Every entry in this file is a machine-learned estimate of what the listed functional would return, not a calculated or measured result. Some random noise has been added.

For reference, the ML-estimated hybrid DFT (HSE06) binding energy (positive if they attract) (between neutral defects) for Ag on Hf's site next to interstitial Cu in HfSiO4 (I41/amd) is about 6.1 eV.
If you need the binding energy (positive if they attract) (between neutral defects) for C substituting for Zr adjacent to a Hf interstitial defect in monoclinic zirconium(IV) oxide (No. 14), ML-estimated hybrid DFT (HSE06) gives 4.0 eV.
For a system consisting of a defect pair of Nb at an interstitial site and Nb at an interstitial site (Nb$_{\mathrm{i}}$–Nb$_{\mathrm{i}}$) in wurtzite GaN, the ML-estimated hybrid DFT (HSE06) pairing energy (positive if bound) for neutral defects is 2.3 eV.
[ML-estimated hybrid DFT (HSE06)] The E_bind for neutral pair from neutral constituents (isolated defects minus complex) for interstitial Cl next to interstitial Ni in wurtzite AlN (P63mc) is 3.8 eV.
The binding energy (> 0 is attractive) for neutral defects for interstitial Co next to interstitial W in rhombohedral LaAlO3 (R-3c), according to ML-estimated hybrid DFT (HSE06), is 0.52 eV.
Modelling the C-In pair (C(O)–In(Hf)) in ferroelectric orthorhombic hafnia with ML-estimated hybrid DFT (HSE06), one finds that the pairing energy (isolated defects minus complex) for neutral defects is 1.45 eV.
With exchange and correlation described by ML-estimated hybrid DFT (HSE06), the E$_{b}$ (> 0 is attractive) for neutral defects for the Hf-P pair (Hf$_{\mathrm{i}}$–P$_{\mathrm{O}}$) in beta-Ga$_{2}$O$_{3}$ (#12) is about 2.2 eV.
Q: What is the ML-estimated hybrid DFT (HSE06) binding energy (positive if they attract) (between neutral defects) for interstitial Li complexed with interstitial Sc in β-silicon nitride (P63/m)? A: 0.8 eV.
The ML-estimated hybrid DFT (HSE06) result for the binding energy (positive if they attract) (between neutral defects) of the Se(O)–B(i) pair in θ-Al2O3 is -0.7 eV.
The ML-estimated hybrid DFT (HSE06) result for the binding energy for neutral defects (isolated defects minus complex) of interstitial Ru next to interstitial Ta in hexagonal La2O3 (P-3m1) is 1.46 eV.
The ML-estimated hybrid DFT (HSE06) prediction for the binding energy (positive if they attract) (between neutral defects) of a Ge atom occupying a Si lattice site next to a Si vacancy in zircon-type hafnium silicate is -1.1 eV.
Note that the ML-estimated hybrid DFT (HSE06) complex binding energy (neutral defects, isolated defects minus complex) for Pt_i-Hf_i in alpha-aluminium oxide is 3.7 eV.
For reference, the ML-estimated hybrid DFT (HSE06) complex binding energy (neutral pair from neutral constituents, energy cost of separating the pair) for the complex formed by a Ta atom occupying a Be lattice site and a Se atom occupying an O lattice site (Ta_Be–Se_O) in bromellite (BeO) is 0.31 eV.
ML-estimated hybrid DFT (HSE06) puts the association energy for neutral defects (energy cost of separating the pair) for Pt on B's site next to Te on As's site in cubic BAs (F-43m) at 0.2 eV.
As for the nearest-neighbour pair of bismuth occupying one Mo site and a single carbon atom replacing Mo in 1L-MoTe$_2$, the neutral-pair binding energy with ML-estimated hybrid DFT (HSE06) comes out at 1.3 eV.
For vanadium at the Zn position next to interstitial Na in zinc blende ZnS (F-43m), the Eb for neutral defects (positive if bound) expected from ML-estimated hybrid DFT (HSE06) is 1.0 eV.
System: the Cr(Cd)-Ti(Cd) complex in cadmium telluride (CdTe); functional: ML-estimated hybrid DFT (HSE06); binding energy (positive if they attract) (between neutral defects): 0.8 eV.
Turning to the complex formed by a substitutional S impurity at the O site and a substitutional P impurity at the O site in wurtzite zinc monoxide (P6₃mc), the ML-estimated hybrid DFT (HSE06) binding energy (positive if they attract) (between neutral defects) amounts to about -0.2 eV.
